Crystal; Functional; Result
film of YVO4(110) on InGaO3(0001); ML-r²SCAN+rVV10 with HSE06 band edges; valence band offset ΔEv (positive if lower in InGaO3) -0.53 eV
film of InGaO3(0001) on SiS2(010); ML-r²SCAN+rVV10 with HSE06 band edges; valence band offset ΔEv (positive if lower in SiS2) -1.23 eV
film of PbS(100) on rhombohedral Al2O3(01-12); ML-r²SCAN+rVV10 with HSE06 band edges; valence band offset ΔEv (positive if lower in Al2O3) 3.24 eV
film of CeO2(110) on PbSe(110); ML-r²SCAN+rVV10 with HSE06 band edges; valence band offset ΔEv (positive if lower in PbSe) -2.74 eV
P63/mmc YCuO2(11-22) on I-43d Th3P4(110); ML-r²SCAN+rVV10 with HSE06 band edges; valence band offset ΔEv (positive if lower in Th3P4) -1.39 eV
P-3m1 La2O3(0001) on I4122 CdAs2(100); ML-r²SCAN+rVV10 with HSE06 band edges; valence band offset ΔEv (positive if lower in CdAs2) -2.31 eV
film of BaMgF4(010) on TaRuSb(110); ML-r²SCAN+rVV10 with HSE06 band edges; valence band offset ΔEv (positive if lower in TaRuSb) -6.54 eV
film of Ba2ZnBi2(110) on CuPN2(100); ML-r²SCAN+rVV10 with HSE06 band edges; valence band offset ΔEv (positive if lower in CuPN2) 1.34 eV
film of LiF(100) on LaOF(100); ML-r²SCAN+rVV10 with HSE06 band edges; valence band offset ΔEv (positive if lower in LaOF) -3.13 eV
R3m InSe(0001) on Pca21 ZrO2(100); ML-r²SCAN+rVV10 with HSE06 band edges; valence band offset ΔEv (positive if lower in ZrO2) 2.58 eV
film of ZnGa2Se4(100) on ZnF2(101); ML-r²SCAN+rVV10 with HSE06 band edges; valence band offset ΔEv (positive if lower in ZnF2) 2.94 eV
F-43m AlSb(100) on F-43m Li2AgSb(110); ML-r²SCAN+rVV10 with HSE06 band edges; valence band offset ΔEv (positive if lower in Li2AgSb) -1.01 eV
film of CaI2(0001) on MgF2(110); ML-r²SCAN+rVV10 with HSE06 band edges; valence band offset ΔEv (positive if lower in MgF2) 4.63 eV
film of BiO2(100) on SrTiO3(100); ML-r²SCAN+rVV10 with HSE06 band edges; valence band offset ΔEv (positive if lower in SrTiO3) -0.28 eV
film of Si2N2O(110) on Bi2S3(100); ML-r²SCAN+rVV10 with HSE06 band edges; valence band offset ΔEv (positive if lower in Bi2S3) -0.64 eV
film of Li3N(10-10) on RuS2(100); ML-r²SCAN+rVV10 with HSE06 band edges; valence band offset ΔEv (positive if lower in RuS2) 1.10 eV